Compound, Theory, Remark, Modulus of elasticity in tension [GPa]
a-Hf20.8Al18.4O43.7N17, ML-r²SCAN+rVV10, a learned potential made the glass, 166
amorphous Al89B11 oxynitride with 13% N, ML-r²SCAN+rVV10, a learned potential made the glass, 162